These calculated values have been blurred a little, so none is exact

approximate r2SCAN meta-GGA run on SiO2 [P3221], vanadium migration by the interstitial mechanism, α-quartz, charge +2, unpaired electrons: 3 finished: migration barrier (along [0 0 1]) = 0.44 eV
approximate HSE06 hybrid DFT run on alpha-Al2O3 [R-3c], Mg incorporated on the Al sublattice (MgAl) finished: transition level above valence band (0/-1) = 0.2 eV
approximate HSE06 hybrid DFT run on monoclinic HfO2 [P21/c], La incorporated on the Hf sublattice paired with Sr incorporated on the Hf sublattice (LaHf–SrHf) (remark: the host may rearrange around La_Hf–Sr_Hf(-1)) finished: transition level below conduction band (-1/-3) = 4.34 eV
approximate HSE06 hybrid DFT run on ZnSe, vacant Zn site paired with a H interstitial defect (Va_Zn–H_i) finished: binding energy (positive if they attract) (Fermi level at mid-gap) = 2.07 eV